Properties predicted by machine learning for materials that may not exist (not simulated directly).

According to ML-r²SCAN, Mo$_{3}$Hf$_{2}$ (space group No. 127) has a direction-averaged coefficient of linear thermal expansion (CLTE) at 300 K of 6.3 ppm/K.
At the ML-r²SCAN level, Ti$_{3}$Si (space group No. 223) shows a direction-averaged coefficient of linear thermal expansion (CLTE) at 300 K of 8.5 ppm/K.
At the ML-r²SCAN+rVV10 level, Sc2Cd3In4Si3P12 (space group P4mm) shows a direction-averaged coefficient of linear thermal expansion (CLTE) at 300 K of 5.4 ppm/K.
According to ML-r²SCAN, CaC2Se2N2 (space group R3c) has a direction-averaged coefficient of linear thermal expansion (CLTE) at 300 K of 20.4 ppm/K.
At the ML-r²SCAN, quasi-harmonic to first order level, Sc$_{5}$Sb$_{3}$ (space group No. 62) shows a mean linear thermal expansion coefficient at 300 K from r2SCAN of 12.4 ppm/K.
At the ML-r²SCAN+rVV10, quasi-harmonic to first order level, MgZn$_{3}$Cd$_{2}$S$_{6}$ (space group No. 9) shows a mean linear thermal expansion coefficient at 300 K from r2SCAN of 5.6 ppm/K.
At the ML-r²SCAN, quasi-harmonic to first order level, ordered Cs$_{0.5}$Na$_{0.5}$Cl (space group No. 15) shows a mean linear thermal expansion coefficient at 300 K from r2SCAN of 35.1 ppm/K.
According to ML-r²SCAN, quasi-harmonic to first order, chromia (Cr$_{2}$O$_{3}$) (space group No. 164) has a mean linear thermal expansion coefficient at 300 K from r2SCAN of 6.4 ppm/K.
According to ML-r²SCAN, TiCu$_{3}$Si$_{3}$ (space group No. 31) has a direction-averaged coefficient of linear thermal expansion (CLTE) at 300 K of 12.6 ppm/K.
According to ML-r²SCAN, CeSn3O8 (space group P1) has a direction-averaged coefficient of linear thermal expansion (CLTE) at 300 K of 5.4 ppm/K.
According to ML-r²SCAN+rVV10, Tc$_{3}$Mo$_{3}$W$_{2}$S$_{16}$ (space group No. 187) has a direction-averaged coefficient of linear thermal expansion (CLTE) at 300 K of 7.0 ppm/K.
At the ML-r²SCAN level, C$_{22}$H$_{26}$CdN$_{8}$O$_{6}$ (space group No. 2) shows a direction-averaged coefficient of linear thermal expansion (CLTE) at 300 K of 21.1 ppm/K.
At the ML-r²SCAN, quasi-harmonic to first order level, V$_{3}$Cu (space group No. 223) shows a mean linear thermal expansion coefficient at 300 K from r2SCAN of 8.5 ppm/K.
At the ML-r²SCAN, quasi-harmonic to first order level, ordered V$_{3}$In$_{0.5}$Ga$_{0.5}$ (space group No. 200) shows a mean linear thermal expansion coefficient at 300 K from r2SCAN of 10.1 ppm/K.
At the ML-r²SCAN, quasi-harmonic to first order level, Y$_{2}$ZrS$_{3}$ (space group No. 164) shows a mean linear thermal expansion coefficient at 300 K from r2SCAN of 11.4 ppm/K.
According to ML-r²SCAN, quasi-harmonic to first order, NiBeO2 (space group I-42d) has a mean linear thermal expansion coefficient at 300 K from r2SCAN of 4.6 ppm/K.
According to ML-r²SCAN, quasi-harmonic to first order, Zr$_{3}$Ni$_{6}$Al$_{2}$ (space group No. 229) has a mean linear thermal expansion coefficient at 300 K from r2SCAN of 10.2 ppm/K.
According to ML-r²SCAN, quasi-harmonic to first order, PrZrTa$_{3}$NiGe$_{9}$ (space group No. 164) has a mean linear thermal expansion coefficient at 300 K from r2SCAN of 9.8 ppm/K.
At the ML-r²SCAN level, Sr$_{3}$MgSnN$_{4}$ (space group No. 52) shows a direction-averaged coefficient of linear thermal expansion (CLTE) at 300 K of 10.3 ppm/K.
At the ML-r²SCAN level, TiVC$_{2}$ (space group No. 194) shows a direction-averaged coefficient of linear thermal expansion (CLTE) at 300 K of 6.4 ppm/K.
At the ML-r²SCAN level, Pt2Si (space group P-62m) shows a direction-averaged coefficient of linear thermal expansion (CLTE) at 300 K of 11.2 ppm/K.
At the ML-r²SCAN level, Zr$_{3}$B$_{3}$N (space group No. 227) shows a direction-averaged coefficient of linear thermal expansion (CLTE) at 300 K of 6.0 ppm/K.
According to ML-r²SCAN, quasi-harmonic to first order, InSnSbO$_{6}$ (space group No. 12) has a mean linear thermal expansion coefficient at 300 K from r2SCAN of 4.1 ppm/K.
According to ML-r²SCAN, antimony (Sb) (space group No. 194) has a direction-averaged coefficient of linear thermal expansion (CLTE) at 300 K of 12.1 ppm/K.